formula & symmetry & functional & direct-transition absorption onset at α = 10 × 10⁴ cm⁻¹ [eV] \\
\hline
triclinic Ba1 Ca2 Cl8 Pb1 & P$\bar{1}$, triclinic & ML-r²SCAN+rVV10 shifted to the HSE06 gap & 5.66 \\
rhombohedral Ba1 Ge1 S2 Se2 Sn1 & R3, rhombohedral & ML-r²SCAN+rVV10 shifted to the HSE06 gap & 2.66 \\
Re17H14O5Se & P-1 & ML-r²SCAN+rVV10 shifted to the HSE06 gap & 2.19 \\
rhombohedral Mg1 Pr2 Se4 & R$\bar{3}$m, rhombohedral & ML-r²SCAN+rVV10 shifted to the HSE06 gap & 3.25 \\